Machine-learning estimates, not calculations

Fd-3m LaPt2(111) on P63mc BeO(0001)A
functional: estimated r2SCAN+rVV10
remark: this method failed a lab check: work of separation
ideal work of separation (W_sep): 2.37 J/m2

Fm-3m Fe3Si(111) on P213 PtAl(111)
functional: estimated r2SCAN+rVV10
ideal work of separation (W_sep): 4.94 J/m2

tetragonal HfH₂(112) with a cubic Co(110) overlayer
functional: estimated r2SCAN+rVV10
ideal work of separation (W_sep): 3.23 J/m2

Ni(001) on GeO2(101) (rutile structure)
functional: estimated r2SCAN+rVV10
remark: this method failed a lab check: a work of adhesion's change between two substrates
separation work: 2.23 J/m2

hexagonal Pd₂Si(0001) with a cubic Mo(100) overlayer
functional: estimated r2SCAN+rVV10
ideal work of separation (W_sep): 4.32 J/m2

N-terminated TaN(112̄1) (ε-TaN type) with an Al(111) overlayer
functional: estimated r2SCAN+rVV10
remark: this method has passed no lab check, and failed one on pairs that react
separation work: 2.41 J/m2

cubic LaRh₂(100) with a cubic Pd(100) overlayer
functional: estimated r2SCAN+rVV10
ideal work of separation (W_sep): 3.9 J/m2

cubic LaZn(111) with a cubic TbMg(100) overlayer
functional: estimated r2SCAN+rVV10
ideal work of separation (W_sep): 2.06 J/m2

TiSi₂(021) [Cmcm] with a tetragonal NbPd₃(101) overlayer
functional: estimated r2SCAN+rVV10
ideal work of separation (W_sep): 4.13 J/m2

rhombohedral CaCN₂(011̄2) with a cubic LaNi₂(100) overlayer
functional: estimated r2SCAN+rVV10
remark: this method failed a lab check: work of separation
ideal work of separation (W_sep): 0.89 J/m2

cubic LuRh₂(111) with a cubic VH₂(111) overlayer
functional: estimated r2SCAN+rVV10
ideal work of separation (W_sep): 3.54 J/m2

hexagonal PdTe(0001) with a tetragonal Ti₅Te₄(110) overlayer
functional: estimated r2SCAN+rVV10
ideal work of separation (W_sep): 1.45 J/m2

cubic Rh₂P(111) with a trigonal Sb₂Te(0001) overlayer
functional: estimated r2SCAN+rVV10
ideal work of separation (W_sep): 1.48 J/m2

Fm-3m Cu(111) on Cmcm YGe(111)
functional: estimated r2SCAN+rVV10
ideal work of separation (W_sep): 2.35 J/m2

orthorhombic Sr₂Nb₂O₇(010) with a tetragonal AgLaOS(001) overlayer
functional: estimated r2SCAN+rVV10
ideal work of separation (W_sep): 0.69 J/m2

Fm-3m Fe3Si(100) on Fm-3m TiN(100)
functional: estimated r2SCAN+rVV10
ideal work of separation (W_sep): 3.13 J/m2

cubic Ni₃Si(110) with a cubic Ir(111) overlayer
functional: estimated r2SCAN+rVV10
ideal work of separation (W_sep): 4.98 J/m2

orthorhombic BeAl₂O₄(101) with an orthorhombic Pd₇Se₄(100) overlayer
functional: estimated r2SCAN+rVV10
remark: this method failed a lab check: work of separation
ideal work of separation (W_sep): 1.04 J/m2

P63/mmc CuS(0001) on P-6m2 GaSe(0001)
functional: estimated r2SCAN+rVV10
remark: this method failed a lab check: work of separation
ideal work of separation (W_sep): 0.68 J/m2

cubic Co₂MnGa(100) with a tetragonal TaMoN(001) overlayer
functional: estimated r2SCAN+rVV10
ideal work of separation (W_sep): 2.87 J/m2

tetragonal In(001) with a cubic NbRh₃(100) overlayer
functional: estimated r2SCAN+rVV10
ideal work of separation (W_sep): 3.08 J/m2

rhenium diboride-structured ReB₂(101̄0) with a Sc(0001) overlayer
functional: estimated r2SCAN+rVV10
remark: this method has passed no lab check, and failed one on pairs that react
separation work: 5 J/m2

cubic Mg₂Ge(111) with an orthorhombic BaCu₂S₂(001) overlayer
functional: estimated r2SCAN+rVV10
ideal work of separation (W_sep): 1.43 J/m2

trigonal MgBr₂(0001) with an orthorhombic LiC(101) overlayer
functional: estimated r2SCAN+rVV10
ideal work of separation (W_sep): 0.24 J/m2

P63/mmc Pt2Si3(0001) on P63/mmc Ti2GaN(0001)
functional: estimated r2SCAN+rVV10
ideal work of separation (W_sep): 4.42 J/m2

cubic Si(110) with a trigonal Ta₂C(0001) overlayer
functional: estimated r2SCAN+rVV10
remark: this method failed a lab check: work of separation
ideal work of separation (W_sep): 4.35 J/m2

tetragonal CaHBr(001) with a hexagonal Ru₇B₃(101̄0) overlayer
functional: estimated r2SCAN+rVV10
remark: this method failed a lab check: work of separation
ideal work of separation (W_sep): 0.49 J/m2

hexagonal Tm(0001) with a cubic SrPd₂(111) overlayer
functional: estimated r2SCAN+rVV10
ideal work of separation (W_sep): 2.52 J/m2

BaO-terminated cubic perovskite-structured BaSnO₃(001) with a Pb(001) overlayer
functional: estimated r2SCAN+rVV10
remark: this method failed a lab check: a work of adhesion's change between two substrates
separation work: 0.52 J/m2

rhombohedral trifluoride-structured AlF₃(112̄0) with a CuPd(110) overlayer
functional: estimated r2SCAN+rVV10
remark: this method failed a lab check: a work of adhesion's change between two substrates
separation work: 0.33 J/m2

Im-3m Mo(100) on I41/amd ZrSiO4(100)
functional: estimated r2SCAN+rVV10
remark: this method failed a lab check: work of separation
ideal work of separation (W_sep): 1.56 J/m2

tetragonal FeNi(001) with a tetragonal Hf₃Ge₂(111) overlayer
functional: estimated r2SCAN+rVV10
ideal work of separation (W_sep): 3.62 J/m2